Neural-network predictions for known or invented materials (not first-principles results):

[ML-r2SCAN meta-GGA] CeAg2Ga2 (I4/mmm): reflectance (550 nm) = 53.6 %
[ML-r2SCAN meta-GGA] Ni₉AgPt₃Rh₇ (P2/m, #10): reflectance (550 nm) = 70.1 %